| Crystal | Symmetry | Theory | Result |
|---|---|---|---|
| orthorhombic AsPW2O11 | #62 | ML-r2SCAN | electron effective mass m_n* (density of states) 2.11 m_0 |
| rhombohedral CaMg15B144N16 | #160 | ML-r²SCAN shifted to the HSE06 gap | long-wavelength refractive index 2.61 |
| hexagonal Lu3NiZn5 | #189 | ML-r2SCAN | bulk modulus B 88 GPa |
| FrBi(SO4)2 | R-3 | ML-r2SCAN | hole effective mass in the ab plane 7.7 m_0 |